ML-r2SCAN predicts that NiIrCu (space group Imma) has a root-mean-square Fermi velocity of 3.55 ×10⁵ m/s. ML-r2SCAN predicts that SrGa2Pd4W6 (space group C2) has a root-mean-square Fermi velocity of 3.77 ×10⁵ m/s. ML-r2SCAN gives Dy2Hf3Zr3Cu5Ag2Os5 (space group Cmmm) a root-mean-square Fermi velocity of 4.15 ×10⁵ m/s. ML-r2SCAN+rVV10 predicts that Ag2SbGeS4 (space group P-3m1) has a root-mean-square Fermi velocity of 5.00 ×10⁵ m/s. ML-r2SCAN predicts that Y3Zr3Sc8NiAs13 (space group P-6m2) has a root-mean-square Fermi velocity of 3.55 ×10⁵ m/s. ML-r2SCAN predicts that FeMn5Ag2 (space group I4/mmm) has a root-mean-square Fermi velocity of 3.83 ×10⁵ m/s. ML-r2SCAN predicts that ZrCo2Al (space group Cmcm) has a root-mean-square Fermi velocity of 2.96 ×10⁵ m/s. ML-r2SCAN predicts that AlB2-type HoB2 has a root-mean-square Fermi velocity of 7.10 ×10⁵ m/s. ML-r2SCAN gives Y6Al3Ag8Pd2Au (space group C222) a root-mean-square Fermi velocity of 4.15 ×10⁵ m/s. ML-r2SCAN gives LaAg3V (space group C2) a root-mean-square Fermi velocity of 2.55 ×10⁵ m/s. ML-r2SCAN+rVV10 predicts that Y7NaSe5 (space group Cmcm) has a root-mean-square Fermi velocity of 3.11 ×10⁵ m/s. ML-r2SCAN gives CaFe2Al5 (space group I4/mmm) a root-mean-square Fermi velocity of 4.12 ×10⁵ m/s.